Estimates for ideal, clean interfaces

* hexagonal Cd(10-11) on a hexagonal YB2(10-11) substrate: ML-r2SCAN+rVV10 work of separation W_sep 1.91 J/m2
* trigonal Mg3Nb6O11(11-20) on a cubic CuI(110) substrate: ML-r2SCAN+rVV10 work of separation W_sep 0.75 J/m2
* orthorhombic Zr2Se(010) on a cubic GeTe(111) substrate: ML-r2SCAN+rVV10 (remark: this method failed a lab check: work of separation) work of separation W_sep 1.9 J/m2
* Pm-3m MgPd(110) on P63/mmc Co(0001): ML-r2SCAN+rVV10 work of separation W_sep 3.13 J/m2
* pyrite-type PdAs2(100) on a tetragonal GeO2(100) substrate: ML-r2SCAN+rVV10 (remark: this method failed a lab check: work of separation) work of separation W_sep 0.37 J/m2
* P63/mmc Ti2GaN(0001) on P21/m TaSe3(10-1): ML-r2SCAN+rVV10 work of separation W_sep 2.63 J/m2
* Fm-3m LuS(100) on P63/m Nb3S4(10-10): ML-r2SCAN+rVV10 work of separation W_sep 1.35 J/m2
* rhombohedral perovskite-structured LaAlO3(10−14) with a Ce(111) overlayer: ML-r2SCAN+rVV10 (remark: this method failed a lab check: a work of adhesion's change between two substrates) work of separation W_sep 1.94 J/m2
* cubic Mg2Sn(111) on a hexagonal BaNiO3(10-10) substrate: ML-r2SCAN+rVV10 work of separation W_sep 1.51 J/m2
* cubic La(100) on a rhombohedral HgIn(01-12) substrate: ML-r2SCAN+rVV10 work of separation W_sep 2.18 J/m2
* Pm-3n Cr3Si(100) on Fm-3m NaBr(100): ML-r2SCAN+rVV10 (remark: this method failed a lab check: work of separation) work of separation W_sep 0.65 J/m2
* tetragonal CuGaS2(110) on a cubic HfO2(111) substrate: ML-r2SCAN+rVV10 work of separation W_sep 0.7 J/m2